Ni₂P [#225] / ML-DFT (r2SCAN) / wavelength (dip in reflectance): 479 nm
Co₂NaS₄ [#10] / ML-DFT (r2SCAN) / wavelength (dip in reflectance): 563 nm
La₃MgSc₃Ge₂Pt₆ [#119] / ML-DFT (r2SCAN) / wavelength (dip in reflectance): 456 nm
Ni₂SrP₄ [#139] / ML-DFT (r2SCAN) / wavelength (dip in reflectance): 508 nm
Cu8SiAgRh2 [P4/mbm] / ML-DFT (r2SCAN) / wavelength (dip in reflectance): 517 nm
HfSn₂Mg₂ [#11] / ML-r²SCAN+rVV10 / wavelength (dip in reflectance): 563 nm
Zr₂AgO₂ [#139] / ML-DFT (r2SCAN) / wavelength (dip in reflectance): 497 nm
Ag₁₆GaAl₇Sc₈ [#38] / ML-DFT (r2SCAN) / wavelength (dip in reflectance): 440 nm